{"compound": "PbZnB2O5", "space_group": "C2", "method": "ML-r2SCAN+rVV10 shifted to the HSE06 gap", "direct optical absorption coefficient α at λ = 589 nm [per μm]": 0}